Properties predicted by machine learning for possibly hypothetical materials.

compound & theory & remark & result \\
\hline
CaTiO3/CaGeO3 on YGaO3(001) & an ML model of a dielectric-dependent hybrid + SOC & this method failed a lab check & hole barrier from CaTiO$_3$ into CaGeO$_3$ 0.33 eV \\
β-Al0.75In0.25GaO3/β-AlGaO3 on β-Al0.5Ga1.5O3(−201) & an ML model of a dielectric-dependent hybrid + SOC & this method failed a lab check & hole barrier from β-Al$_{0.75}$In$_{0.25}$GaO$_3$ into β-AlGaO$_3$ 0.29 eV \\
LaScO$_3$–LaAl$_x$In$_{1-x}$O$_3$ (x = 0.5) heterointerface on Ba$_{0.5}$Sr$_{0.5}$TiO$_3$(001) & an ML model of a dielectric-dependent hybrid + SOC & this method failed a lab check & hole barrier from LaScO$_3$ into LaAl$_{0.5}$In$_{0.5}$O$_3$ 0.14 eV \\
AgTa$_x$Nb$_{1-x}$O$_3$ (x = 0.75)–AgTa$_x$Sb$_{1-x}$O$_3$ (x = 0.25) heterointerface on PbSnO$_3$(001) & an ML model of a dielectric-dependent hybrid + SOC & this method failed a lab check & hole barrier from AgTa$_{0.75}$Nb$_{0.25}$O$_3$ into AgTa$_{0.25}$Sb$_{0.75}$O$_3$ 0.11 eV \\
La$_{0.5}$Bi$_{0.5}$Al$_{0.25}$Sc$_{0.75}$O$_3$–Ba$_x$Pb$_{1-x}$ZrO$_3$ (x = 0.5) heterointerface on YInO$_3$(001) & an ML model of a dielectric-dependent hybrid + SOC & this method failed a lab check & hole barrier from La$_{0.5}$Bi$_{0.5}$Al$_{0.25}$Sc$_{0.75}$O$_3$ into Ba$_{0.5}$Pb$_{0.5}$ZrO$_3$ 0.12 eV \\
β-(In$_x$Ga$_{1-x}$)$_2$O$_3$ (x = 0.125)–β-(Al$_x$In$_{1-x}$)$_2$O$_3$ (x = 0.75) heterointerface on β-Al$_{0.75}$In$_{0.5}$Ga$_{0.75}$O$_3$(010) & an ML model of a dielectric-dependent hybrid + SOC & this method failed a lab check & hole barrier from β-In$_{0.25}$Ga$_{1.75}$O$_3$ into β-Al$_{1.5}$In$_{0.5}$O$_3$ 0.22 eV \\
β-Al1.25In0.5Ga0.25O3/β-Al1.5Ga0.5O3 on β-Al0.25Ga1.75O3(010) & an ML model of a dielectric-dependent hybrid + SOC & this method failed a lab check & hole barrier from β-Al$_{1.25}$In$_{0.5}$Ga$_{0.25}$O$_3$ into β-Al$_{1.5}$Ga$_{0.5}$O$_3$ 0.00 eV \\
PbSnO$_3$–LaScO$_3$ heterointerface on CaHfO$_3$(001) & an ML model of a dielectric-dependent hybrid + SOC & this method failed a lab check & hole barrier from PbSnO$_3$ into LaScO$_3$ 0.52 eV \\